Values estimated by a neural network for possibly hypothetical materials (not calculations)

| Compound | Symmetry | System | Functional | E_surf [J/m²] |
|---|---|---|---|---|
| Sc13Ru7PdPt6Si | P1 | (100) face | ML-r²SCAN | 1.9 |